formula, method, remark, estimated Eg (Tauc) [eV]
amorphous As64Te36, ML-r2SCAN with HSE06's shift, a learned potential made the glass; this method failed a lab check, 0.67
"P2O5–HfO2–La2O3 glass (55.8 mol% P2O5, 33.3 mol% HfO2, 10.8 mol% La2O3)", ML-r2SCAN with HSE06's shift, a learned potential made the glass; this method failed a lab check, 6.69
Ge30Si8Se35S27 glass (at.%), ML-r2SCAN with HSE06's shift, a learned potential made the glass; this method failed a lab check, 1.67
amorphous Si56Al27Sr17 oxynitride with 59% N, ML-r2SCAN with HSE06's shift, a learned potential made the glass; this method failed a lab check, 4.67